Surrogate-model predictions for known or invented materials:

| formula | symmetry | method | result |
|---|---|---|---|
| K3VTe4 | I-43m | ML-HSE06 | estimated electronic band gap 1.2 eV |
| Ca<sub>3</sub>MgMnO<sub>6</sub> | R-3c, #167 | ML-r²SCAN+U and HSE06 | high-frequency dielectric constant 4.0 |